A fitted model's guesses for known or invented materials (not calculations):

At the ML-r²SCAN level, BaLaAu₄ [Immm] shows a reflectance (550 nm) of 45.4 %. At the ML-r²SCAN level, La₄CoGa₂ [P2₁/m] shows a reflectance (550 nm) of 54.8 %. According to ML-r²SCAN, CuAg2Sn [P-4m2] has a reflectance (550 nm) of 64.1 %. At the ML-r²SCAN level, HfZrCo2 [P4/mmm] shows a reflectance (550 nm) of 45.2 %. At the ML-r²SCAN level, ScNiAs [P6₃mc] shows a reflectance (550 nm) of 48.6 %. According to ML-r²SCAN, Ba₄Mo₂F [I4/mmm] has a reflectance (550 nm) of 45.7 %. According to ML-r²SCAN, ScPtAgGa [F4̄3m] has a reflectance (550 nm) of 46.2 %. According to ML-r²SCAN, Ga₃Cu₃Ag₂GeAu [Cmmm] has a reflectance (550 nm) of 71.2 %. According to ML-r²SCAN, Pt3Bi2 [P-3m1] has a reflectance (550 nm) of 59.9 %. According to ML-r²SCAN, Ti₇WC₈ [P6/mmm] has a reflectance (550 nm) of 46.9 %. According to ML-r²SCAN, Sc₅NbCo₂NiPd₈ [C2/m] has a reflectance (550 nm) of 53.4 %. According to ML-r²SCAN, AuCu₂Sn₂ [P4/nmm] has a reflectance (550 nm) of 74.0 %. At the ML-r²SCAN level, Y₃CaAl₃Fe₂ [P6̄2m] shows a reflectance (550 nm) of 52.5 %. At the ML-r2SCAN+rVV10 level, Po₂PtS [R3̄m] shows a reflectance (550 nm) of 61.5 %. At the ML-r²SCAN level, ScCo₃CuB [P6/mmm] shows a reflectance (550 nm) of 55.1 %. At the ML-r²SCAN level, Ca8Pd2Bi [C2/m] shows a reflectance (550 nm) of 50.6 %.